Machine-learning estimates, not calculations

crystal; theory; remark; result
strontium titanate (100) (Pm-3m) with a beryllium telluride (110) (F-43m) overlayer; estimated r²SCAN+rVV10; -; ideal work of separation (W_sep) 0.73 J/m²
RbHoSe2 (0001) (R-3m) with a calcium chromate (100) (I4_1/amd) overlayer; estimated r²SCAN+rVV10; -; ideal work of separation (W_sep) 0.33 J/m²
indium phosphide (110) (F-43m) with a gallium arsenide (100) (F-43m) overlayer; estimated r²SCAN+rVV10; -; ideal work of separation (W_sep) 0.99 J/m²
Cc Cu2SiS3(010) on I4/mmm KrF2(112); estimated r²SCAN+rVV10; -; ideal work of separation (W_sep) 2.2 J/m²
Nb5B6 (010) (Cmmm) with a Nb2AlC (0001) (P6_3/mmc) overlayer; estimated r²SCAN+rVV10; -; ideal work of separation (W_sep) 4.62 J/m²
Cmcm Hf3AlN(001) on Pm-3m CoGa(110); estimated r²SCAN+rVV10; -; ideal work of separation (W_sep) 3.28 J/m²
Fm-3m Co(111) on F-43m GaSb(100); estimated r²SCAN+rVV10; this method failed a lab check: work of separation; ideal work of separation (W_sep) 2.2 J/m²
TiPtGe (100) (F-43m) with an indium (101) (I4/mmm) overlayer; estimated r²SCAN+rVV10; this method failed a lab check: work of separation; ideal work of separation (W_sep) 2.03 J/m²
Os(0001) on Ta2O5(110) (B-type pentoxide structure); estimated r²SCAN+rVV10; this method failed a lab check: a work of adhesion's change between two substrates; separation work 1.47 J/m²
calcium bromide (110) (Pnnm) with a HfPdSn (110) (F-43m) overlayer; estimated r²SCAN+rVV10; -; ideal work of separation (W_sep) 0.67 J/m²
magnesium hydride (110) (P4_2/mnm) with a nickel monoaluminide (110) (Pm-3m) overlayer; estimated r²SCAN+rVV10; this method failed a lab check: work of separation; ideal work of separation (W_sep) 1.25 J/m²
Mg4Nb2O9 (0001) (P-3c1) with a calcium iodide (0001) (P-3m1) overlayer; estimated r²SCAN+rVV10; -; ideal work of separation (W_sep) 0.27 J/m²
barium titanate (210) (P4mm) with a Ti6Ge5 (011) (Ibam) overlayer; estimated r²SCAN+rVV10; this method failed a lab check: work of separation; ideal work of separation (W_sep) 2.6 J/m²
germanium dioxide (0001) (quartz type)/cadmium (0001) interface; estimated r²SCAN+rVV10; this method failed a lab check: a work of adhesion's change between two substrates; separation work 0.42 J/m²
P6/mmm SrAg5(10-10) on P4/nmm BaHBr(001); estimated r²SCAN+rVV10; this method failed a lab check: work of separation; ideal work of separation (W_sep) 0.46 J/m²
Nb4O5 (101) (P4_2/nmc) with a thulium (0001) (P6_3/mmc) overlayer; estimated r²SCAN+rVV10; -; ideal work of separation (W_sep) 3.41 J/m²
lead(II) oxide (100) (Pbcm) with a samarium (0001) (P6_3/mmc) overlayer; estimated r²SCAN+rVV10; this method failed a lab check: work of separation; ideal work of separation (W_sep) 0.93 J/m²
BaAg2 (112) (Imma) with a Mo3B2 (110) (P4/mbm) overlayer; estimated r²SCAN+rVV10; -; ideal work of separation (W_sep) 2.62 J/m²
lead selenide (111) (Fm-3m) with a tantalum disulfide (0001) (P6_3/mmc) overlayer; estimated r²SCAN+rVV10; this method failed a lab check: work of separation; ideal work of separation (W_sep) 0.47 J/m²
Im-3m Nb(111) on R-3m Ba2PCl(01-12); estimated r²SCAN+rVV10; this method failed a lab check: work of separation; ideal work of separation (W_sep) 1.16 J/m²
Nb5N6 (10-10) (P6_3/mcm) with a PdCu3 (100) (Pm-3m) overlayer; estimated r²SCAN+rVV10; -; ideal work of separation (W_sep) 3.48 J/m²
tantalum nitride (11−20) (ε-TaN type)/platinum (111) interface; estimated r²SCAN+rVV10; this method has passed no lab check, and failed one on pairs that react; separation work 2.22 J/m²
gallium antimonide (111)A (F-43m) with an indium (101) (I4/mmm) overlayer; estimated r²SCAN+rVV10; this method failed a lab check: work of separation; ideal work of separation (W_sep) 1.02 J/m²
barium iodide (100) (Pnma) with an YAg (110) (Pm-3m) overlayer; estimated r²SCAN+rVV10; this method failed a lab check: work of separation; ideal work of separation (W_sep) 0.69 J/m²